Neural-network predictions for possibly hypothetical materials (not first-principles results):

Q: What does ML-r²SCAN+D3 give for amorphous Ge16As56S28 (remark: a learned potential made the glass)?
A: The formation energy per atom is 0.0 eV per atom.

Q: What does ML-r²SCAN give for the (112) surface of YTi2TaO8 (space group C2/m) (from the bulk band edges)?
A: The ionization energy is 7.3 eV.

Task: estimate the ML-r²SCAN result for amorphous SiO2/HfO2 with an oxide layer of 75% Ba and 25% B (remark: a learned potential made the glass; this method failed a lab check; the HfO2 is largely crystalline).
Answer: threshold-voltage change (ΔV$_{TH}$) -1.22 V

Task: estimate the ML-r²SCAN result for SiO$_{2}$/HfO$_{2}$ (amorphous, oxide dipole layer with Ca/Pm = 75/25) (remark: a learned potential made the glass; this method failed a lab check; the HfO2 is largely crystalline).
Answer: threshold-voltage change (ΔV$_{TH}$) -0.81 V

Task: estimate the ML-r²SCAN result for Al$_{10}$Tl$_{5}$In$_{2}$Ga$_{3}$As$_{20}$ (space group Pc).
Answer: enthalpy of formation -0.4 eV per atom

Q: What does ML-rev-vdW-DF2 give for Ta2BTe2 (space group P-3c1)?
A: The estimated energy band gap is 0.0 eV.

Q: What does ML-r²SCAN give for RaB2H6 (space group R3m)?
A: The electronic part of the relative permittivity at the r²SCAN level is 2.9.

Task: estimate the ML-r²SCAN result for TiAlAg$_{16}$ (space group P6$_{3}$/mmc).
Answer: estimated energy band gap 0.0 eV